Machine-learning estimates, not calculations

| Crystal | Method | Remark | Work of separation (WoS) [J m⁻²] |
|---|---|---|---|
| Cmcm ScGe2(010) on P42/mnm MgH2(110) | ML-predicted r²SCAN+rVV10 | this method failed a lab check: work of separation | 1.07 |
| Im-3m W(110) on R-3c LaCuO3(11-20) | ML-predicted r²SCAN+rVV10 | - | 4.6 |
| Pm-3m TmAu(100) on Pm-3m ZrIr3(100) | ML-predicted r²SCAN+rVV10 | - | 4.49 |
| Pm3̄n V₃Sb(111)/P6₃/mmc Re(0001) stack | ML-predicted r²SCAN+rVV10 | - | 4.62 |